Surrogate-model predictions

ML-estimated HSE06 run on α-Al2O3 (space group R-3c), Se on O's site next to interstitial Fe (remark: shallow levels aren't counted) finished: charge-state transition level (+1/0) under the CBM = 3.12 eV
estimated HSE06 run on 4H-SiC, pair made of the Cu interstitial and a Si-on-C antisite defect (Cu_{i}–Si_{C}) (remark: shallow levels aren't counted) finished: charge-state transition level (+2/+1) under the CBM = 3.09 eV
estimated HSE06 run on diamond-cubic Ge (space group Fd-3m), Cl on Ge's site next to Sb on Ge's site (remark: shallow levels aren't counted) finished: charge-state transition level (+2/+1) under the CBM = 0.38 eV
surrogate HSE06 run on zinc-blende CdTe (space group F-43m), Ag on Cd's site next to Ag on Cd's site (remark: shallow levels aren't counted) finished: charge-state transition level (-1/-2) under the CBM = 0.97 eV
surrogate HSE06 run on wurtzite ZnO, pair made of substitutional Si on the Zn site and substitutional Re on the Zn site (Si_{Zn}–Re_{Zn}) (remark: shallow levels aren't counted) finished: charge-state transition level (+4/+3) under the CBM = 1.31 eV
surrogate HSE06 run on alpha-quartz SiO2 (space group P3221), As on Si's site next to Y on Si's site (remark: shallow levels aren't counted) finished: charge-state transition level (+2/+1) under the CBM = 7.6 eV
ML-predicted HSE06 run on rutile SnO2, pair made of substitutional Ti on the Sn site and substitutional Mg on the Sn site (Ti_{Sn}–Mg_{Sn}) (remark: shallow levels aren't counted) finished: charge-state transition level (-1/-2) under the CBM = 1.34 eV
ML-estimated HSE06 run on wurtzite AlN (space group P63mc), Ga on Al's site next to Ta on Al's site (remark: shallow levels aren't counted) finished: charge-state transition level (+2/+1) under the CBM = 2.04 eV
ML-HSE06 run on β-Ga2O3, pair made of substitutional As on the Ga site and substitutional Ag on the Ga site (As_{Ga}–Ag_{Ga}) (remark: shallow levels aren't counted) finished: charge-state transition level (0/-2) under the CBM = 0.51 eV
ML-HSE06 run on hafnium oxide HfO2 (space group Pca21, orthorhombic), pair made of interstitial O and substitutional W on the Hf site (O_{i}–W_{Hf}) (remark: shallow levels aren't counted) finished: charge-state transition level (-6/-8) under the CBM = 0.25 eV
ML-predicted HSE06 run on Si-I, pair made of vanadium on a lattice site and Pt on a lattice site (remark: shallow levels aren't counted) finished: charge-state transition level (0/-1) under the CBM = 0.36 eV
ML-predicted HSE06 run on hafnium zirconium oxide HfZrO4 (space group Pc, monoclinic), pair made of substitutional Zn on the Zr site and substitutional F on the O site (Zn_{Zr}–F_{O}), compositionally ordered alloy (remark: shallow levels aren't counted) finished: charge-state transition level (-1/-3) under the CBM = 0.33 eV
ML-predicted HSE06 run on molybdenite (MoS2) (space group P63/mmc, hexagonal), pair made of the C interstitial and substitutional O on the S site (C_{i}–O_{S}) (remark: shallow levels aren't counted) finished: charge-state transition level (0/-1) under the CBM = 0.03 eV
ML-predicted HSE06 run on Si2N2O (space group Cmc21, orthorhombic), pair made of the Li interstitial and substitutional Ca on the Si site (Li_{i}–Ca_{Si}) (remark: shallow levels aren't counted) finished: charge-state transition level (-1/-3) under the CBM = 0.18 eV
ML-HSE06 run on CuAu-type GaInAs2, pair made of substitutional Zr on the Ga site and substitutional Ba on the Ga site (Zr_{Ga}–Ba_{Ga}), compositionally ordered alloy (remark: shallow levels aren't counted) finished: charge-state transition level (+2/+1) under the CBM = 0.61 eV
ML-predicted HSE06 run on zinc-blende ZnS (space group F-43m), Al on Zn's site next to In on Zn's site (remark: shallow levels aren't counted) finished: charge-state transition level (+1/0) under the CBM = 0.08 eV